Surrogate-model predictions

At the estimated r2SCAN+rVV10 level, Fm-3m Pd(110) on R-3m B6As(10-11) (remark: this method failed a lab check: work of separation) shows an ideal work of separation of 3.6 J m-2.
At the estimated r2SCAN+rVV10 level, I4/mcm Mo5Ge3(110) on Pm-3m CoGa(110) shows an ideal work of separation of 3.3 J m-2.